Predictions of a model fitted to DFT for real and hypothetical materials (not first-principles results).

ML-HSE06 predicts that a silver substitutional on calcium in CsCaBr3 (cesium calcium tribromide) [P6_3/mmc] (remark: further charges may be stable) has a donor level (1+/0) below E_c of 4.94 eV.

ML-r2SCAN with HSE06 band edges gives a carbon substitutional on oxygen in FO3TaZn [P-1] (remark: further charges may be stable) a donor level (1+/0) below E_c of 2.78 eV.